## Ba3Sn7Ga4 (space group C2/m)
ML-r2SCAN results
interband ε_2 at 1.25 eV: 37.2

## Si2SnGe (space group R-3m)
ML-r2SCAN results
interband ε_2 at 1.25 eV: 7.7

## V2Ni3Ga (space group Cmmm)
ML-r2SCAN results
interband ε_2 at 1.25 eV: 29.1

## ZrInSi (space group Cmcm)
ML-r2SCAN results
interband ε_2 at 1.25 eV: 20.6

## SrAlIn5Ga9 (space group I4/mmm)
ML-r2SCAN results
interband ε_2 at 1.25 eV: 66

## ZrIr2Zn (space group Fm-3m)
ML-r2SCAN results
interband ε_2 at 1.25 eV: 49.0

## SbAsS (space group Cmcm)
ML-r2SCAN+rVV10 results
interband ε_2 at 1.25 eV: 16.3

## La2YPt2CoIn3 (space group Amm2)
ML-r2SCAN results
interband ε_2 at 1.25 eV: 27.1

## Ru2Pt (space group C2/m)
ML-r2SCAN results
interband ε_2 at 1.25 eV: 67

## LiPdPt6 (space group Fm-3m)
ML-r2SCAN results
interband ε_2 at 1.25 eV: 38.3

## Mg4BiGa15 (space group P4/mmm)
ML-r2SCAN results
interband ε_2 at 1.25 eV: 66

## Mg4TaCu3N8 (space group R-3m)
ML-r2SCAN results
interband ε_2 at 1.25 eV: 4.71

## Zr3CoIr2Zn2Ga (space group Amm2)
ML-r2SCAN results
interband ε_2 at 1.25 eV: 28.6

## Sc14Nb40CoSi2Ru7 (space group Fmm2)
ML-r2SCAN results
interband ε_2 at 1.25 eV: 42.7

## La2MgRh4P3 (space group P-4m2)
ML-r2SCAN results
interband ε_2 at 1.25 eV: 22.1

## SrPdPtSb (space group R3m)
ML-r2SCAN results
interband ε_2 at 1.25 eV: 10.9